Calculated results with some random noise added

Within approximate HSE06, a complex of a substitutional Ca impurity at the Al site and a substitutional Ge impurity at the Al site (CaAl–GeAl) in AlN is found to have a binding energy (neutral pair from neutral constituents, positive means attraction) of 4.86 eV.
A complex of a substitutional F impurity at the C site and Si on the C site (FC–SiC) in 4H-SiC (P63mc) was studied in approximate HSE06, where its binding energy (F_C^0 + Si_C^0 → (F_C-Si_C)^0, positive means attraction) equals 1.55 eV.
C on O's site next to Mg on Ga's site in beta-Ga2O3 (C2/m) was studied in approximate HSE06 (remark: the host may rearrange around C_O–Mg_Ga(+1); the host may rearrange around C_O(+2)), where its binding energy (C_O^2+ + Mg_Ga^- → (C_O-Mg_Ga)^+, positive means attraction) equals 1.08 eV.
Within approximate HSE06, a complex of a substitutional La impurity at the Hf site and a substitutional La impurity at the Zr site (LaHf–LaZr) in ordered Hf0.5Zr0.5O2 (Pc) (chemically ordered alloy) is found to have a binding energy (EF at midgap, positive means attraction) of -0.14 eV.